# Estimates from a network trained on simulations for possibly hypothetical materials

We ran ML-r2SCAN with HSE06 band edges on the CaSn₃/6H-SiC(0001̄) interface (remark: this method failed a lab check) and found that its electron barrier is 2.32 eV.
We ran ML-r2SCAN with HSE06 band edges on the BeAu/H-terminated diamond(110) interface (remark: this method failed a lab check) and found that its electron barrier is 4.91 eV.
When the Ta₃Sb/ZnO(0001) interface is calculated with ML-r2SCAN with HSE06 band edges (remark: this method failed a lab check), the electron barrier is -0.69 eV.
When the TiAl₂/4H-SiC(0001) interface is calculated with ML-r2SCAN with HSE06 band edges (remark: this method failed a lab check), the electron barrier is 1.01 eV.
We ran ML-r2SCAN with HSE06 band edges on ZrW2 on 4H-SiC(0001) (remark: this method failed a lab check) and found that its electron barrier is 1.11 eV.
When the PtSb/Si(110) interface is calculated with ML-r2SCAN with HSE06 band edges (remark: this method failed a lab check), the electron barrier is 0.72 eV.
We ran ML-r2SCAN with HSE06 band edges on TiH2 on GaAs(001) (remark: this method failed a lab check) and found that its electron barrier is 0.49 eV.
When Pt7Cu on Ge(001) is calculated with ML-r2SCAN with HSE06 band edges (remark: this method failed a lab check), the electron barrier is 0.66 eV.
When the NiB/GaSb(001) interface is calculated with ML-r2SCAN with HSE06 band edges (remark: this method failed a lab check), the electron barrier is 0.36 eV.
When the YIr₂/In₂AsP(001) interface is calculated with ML-r2SCAN with HSE06 band edges (remark: this method failed a lab check), the electron barrier is -0.23 eV.
We ran ML-r2SCAN with HSE06 band edges on VNi2Ga on Si(110) (remark: this method failed a lab check) and found that its electron barrier is 0.45 eV.
We ran ML-r2SCAN with HSE06 band edges on Sc2Sb on diamond(110) (remark: this method failed a lab check) and found that its electron barrier is 4.27 eV.
We ran ML-r2SCAN with HSE06 band edges on the YPd₃/Si(001) interface (remark: this method failed a lab check) and found that its electron barrier is 0.50 eV.
When Er5Si3 on Si(111), with segregated Te is calculated with ML-r2SCAN with HSE06 band edges (remark: this method failed a lab check; 4f levels left out), the electron barrier is 0.29 eV.
When the Hf/Ge(001) interface is calculated with ML-r2SCAN with HSE06 band edges (remark: this method failed a lab check), the electron barrier is 0.40 eV.
We ran ML-r2SCAN with HSE06 band edges on the NiBi₂/Ge(001) interface (remark: this method failed a lab check) and found that its electron barrier is 0.62 eV.
We ran ML-r2SCAN with HSE06 band edges on the Fe₃Si/AlGaSb₂(001) interface (remark: this method failed a lab check) and found that its electron barrier is 0.47 eV.
We ran ML-r2SCAN with HSE06 band edges on the Au₂Pb/AlN(0001) interface (remark: this method failed a lab check) and found that its electron barrier is 2.24 eV.
We ran ML-r2SCAN with HSE06 band edges on the RhGa/GaN(101̄0) interface (remark: this method failed a lab check) and found that its electron barrier is 1.16 eV.
We ran ML-r2SCAN with HSE06 band edges on TiAl on Si(111), with segregated N (remark: this method failed a lab check) and found that its electron barrier is 0.38 eV.
When the VRh/Cd₂SeTe(110) interface is calculated with ML-r2SCAN with HSE06 band edges (remark: this method failed a lab check), the electron barrier is -0.19 eV.
We ran ML-r2SCAN with HSE06 band edges on the BaSi/6H-SiC(0001̄) interface (remark: this method failed a lab check) and found that its electron barrier is 1.70 eV.
We ran ML-r2SCAN with HSE06 band edges on NbS on Si(001), with segregated F (remark: this method failed a lab check) and found that its electron barrier is 0.36 eV.
When the CrSi/Si(001) interface, with P segregated at the interface is calculated with ML-r2SCAN with HSE06 band edges (remark: this method failed a lab check), the electron barrier is 0.52 eV.
We ran ML-r2SCAN with HSE06 band edges on Y3Ge5 on AlN(0001) (remark: this method failed a lab check) and found that its electron barrier is 2.34 eV.
When Pt3In on In2AsP(001) is calculated with ML-r2SCAN with HSE06 band edges (remark: this method failed a lab check), the electron barrier is 0.07 eV.
We ran ML-r2SCAN with HSE06 band edges on the Au₃Cu/AlGaN₂(0001̄) interface (remark: this method failed a lab check) and found that its electron barrier is 3.17 eV.
When the TiAl₂/GaAs(001) interface is calculated with ML-r2SCAN with HSE06 band edges (remark: this method failed a lab check), the electron barrier is 0.44 eV.
We ran ML-r2SCAN with HSE06 band edges on MgIr2 on Si(001), with segregated Sb (remark: this method failed a lab check) and found that its electron barrier is 0.48 eV.
When LaRh2 on 4H-SiC(0001) is calculated with ML-r2SCAN with HSE06 band edges (remark: this method failed a lab check), the electron barrier is 1.54 eV.
When TiFe2Ga on GaN(000-1) is calculated with ML-r2SCAN with HSE06 band edges (remark: this method failed a lab check), the electron barrier is 0.57 eV.
When V3Sb on GaN(000-1) is calculated with ML-r2SCAN with HSE06 band edges (remark: this method failed a lab check), the electron barrier is 0.75 eV.